Estimated by a model fitted to DFT

At the ML-estimated HSE06 level, the nearest-neighbour configuration of substitutional N on the O site and N substituting for O in alpha-SnO (remark: shallow levels aren't counted) shows a (-1/-2) level measured from the valence band maximum of 0.41 eV.
According to ML-estimated HSE06, Nb replacing a La atom paired with Sr in place of one La atom in rhombohedral LaAlO3 (remark: shallow levels aren't counted) has a transition level above valence band (-1/-2) of 5.12 eV.